Wherever a method is named below, the value is a machine-learned estimate of what it would give, not a calculation or measurement. Some random noise has been added.

Method: ML-estimated r2SCAN+rVV10; property: relaxed adhesion energy (work per area to split the interface, minimized over which surface keeps the impurity); structure: O-ended delafossite-type PtCoO2(0001) coated with Tl(0001), with Cl at a dose of 5.6e14 cm^-2 at the boundary (remark: this method has passed no lab check, and failed one on pairs that react); value: 2.1 J/m2.
System: the Nb_Si substitutional defect and substitutional Zn side by side in silicon; functional: ML-estimated HSE06; binding energy (energy released when two neutral defects form a neutral pair): 1.27 eV.
Question: For Be occupying one Ge site adjacent to the Mg_Si substitutional defect in SiGe, what is the neutral-state binding energy in ML-estimated HSE06? Answer: 1.21 eV.
Entry for the Mo(110)-on-Ti-ended PbTiO3(100) (tetragonal perovskite structure) interface carrying Al at a dose of 1.1e15 cm^-2 (remark: not checked against measurements): ML-estimated r2SCAN film-substrate work of separation (including relaxation, with the impurity remaining on the surface where it is more stable) = 1.64 J/m².
Next is an interface between Na and Si(001) containing interstitial N (remark: an idealized interface), where ML-estimated r2SCAN puts the interfacial dopant segregation energy at -1.78 eV.
The ML-estimated HSE06 data give the defect-pair binding energy (all species neutral, positive for attraction) for a single Se atom replacing O next to substitutional Y on the Ti site in TiO2 (I41/amd) as about 0.2 eV.
Checked the ML-estimated HSE06 pair binding strength (energy by which the neutral pair lies below its separate neutral constituents) for the Pt_i defect in the first coordination shell of substitutional N in Si (Fd-3m) and got 1.69 eV.
For the neutral-pair binding energy (positive when the pair is more stable than its separate neutral parts) of a single Co interstitial in the first coordination shell of interstitial Hf in SiGe (F-43m), ML-estimated HSE06 yields about 1.50 eV.
For a single Pt interstitial captured by the V_O defect in quartz-type GeO2, the pair dissociation energy (energy needed to split the neutral pair into isolated neutral defects) at the ML-estimated HSE06 level of theory is 3.93 eV.
[ML-estimated HSE06] The interstitial binding energy (relative to the existing neutral cluster and a distant neutral interstitial, positive if bound) for the P3V cluster in germanium with the H_i defect attached is about 2.4 eV.
We consider Te at a site normally held by Si at the boundary between Si(001) and a film of Hf (hcp) (remark: an idealized interface), for which the ML-estimated r2SCAN segregation energy (energy change on moving the dopant from inside the semiconductor to its most stable interface site) is -2.4 eV.
